Estimates for ideal, clean interfaces

According to ML-predicted r2SCAN+rVV10, Pm-3m ScAl3(110) deposited on C2/m Ti8Se3(20-1) has an interface separation energy of 3.29 J/m2.
According to ML-predicted r2SCAN+rVV10, P4/mmm MnPd(101) deposited on P-43m Cu3TaS4(110) (remark: this method failed a lab check: work of separation) has an interface separation energy of 1.54 J/m2.
At the ML-predicted r2SCAN+rVV10 level, Fm-3m Ir(110) deposited on F-43m CuBr(100) (remark: this method failed a lab check: work of separation) shows an interface separation energy of 1.91 J/m2.
According to ML-predicted r2SCAN+rVV10, Pm-3m Ti3AlN(100) deposited on P-3m1 BaMg2Sb2(0001) (remark: this method failed a lab check: work of separation) has an interface separation energy of 1.49 J/m2.
According to ML-predicted r2SCAN+rVV10, P6/mmm YSi2(10-11) on Pm-3m RuAl(100) has an interface separation energy of 5.49 J/m2.
At the ML-predicted r2SCAN+rVV10 level, F-43m GaN(110) deposited on Fd-3m La2Hf2O7(110) shows an interface separation energy of 0.81 J/m2.
At the ML-predicted r2SCAN+rVV10 level, Cmcm CaAg(010) deposited on Pnma Sb2Se3(100) (remark: this method failed a lab check: work of separation) shows an interface separation energy of 1.49 J/m2.
At the ML-predicted r2SCAN+rVV10 level, P-6m2 ZrTe(11-20) deposited on Fm-3m PbSe(111) (remark: this method failed a lab check: work of separation) shows an interface separation energy of 1.08 J/m2.
According to ML-predicted r2SCAN+rVV10, Fm-3m LiBr(100) on P4/nmm ThOS(001) has an interface separation energy of 0.81 J/m2.
According to ML-predicted r2SCAN+rVV10, Pnma PtGe(101) on Pbcn Mo2C(101) has an interface separation energy of 3.45 J/m2.
At the ML-predicted r2SCAN+rVV10 level, Pm-3m TbMg(110) deposited on P-3m1 SiTe2(0001) shows an interface separation energy of 2.09 J/m2.
According to ML-predicted r2SCAN+rVV10, Pm-3m CsCl(110) deposited on I4mm Pb2ZrTiO6(100) [perovskite (110)] has an interface separation energy of 0.53 J/m2.